monoclinic BiGa2O [P21/m, no. 11] | ML-r2SCAN | estimated VBM–CBM gap 0.00 eV
hexagonal CuV3Ta2 [P63/mmc, no. 194] | ML-r2SCAN | Drude plasma energy ħΩ_p 2.94 eV
1L-WSSe (Se side down) in contact with NiSi2(111) | ML-r2SCAN+rVV10 | rigid work of separation 0.36 J m-2
tetragonal Ga2Au9Al [P4/mmm, no. 123] | ML-r2SCAN | Drude plasma energy ħΩ_p 6.58 eV
orthorhombic IrCa4S6 [Amm2, no. 38] | ML-r2SCAN | αV/3 at room temperature 14.8 ×10⁻⁶ K⁻¹
Ba(110) on W2B(101) (CuAl2 structure) | ML-r2SCAN+rVV10 (remark: this method failed a lab check) | interface separation energy 2.24 J m-2
glassy Te0.85Ba0.15O1.85 | ML-r2SCAN (remark: a learned potential made the glass) | static dielectric constant ε0 21.3
amorphous HfO2 with a Nb3Mo overlayer, with 4.5 interfacial O atoms per nm² | ML-r2SCAN (remark: a learned potential made the glass; this method failed a lab check) | eWF 4.04 eV
LiPr2(SeO4)2F3 [C2/c] | ML-HSE06 | high-frequency dielectric constant 2.84
tetragonal SnGa2Sc5 [I4/mcm, no. 140] | ML-r2SCAN | bulk elastic modulus 76 GPa
C12H11CuIN3S2 [P-1] | ML-r2SCAN+rVV10 | shear elastic modulus 5.4 GPa
SrYAl2PdAu2 [Cmc21], (010) surface | ML-r2SCAN | vacuum work function 2.42 eV